Estimated by a model fitted to DFT

| Crystal | System | Theory | Kinetic barrier to long-range diffusion [eV] |
|---|---|---|---|
| fluorite CaF2 | +1 state of the As_F-V_F pair | surrogate r2SCAN | 1.93 |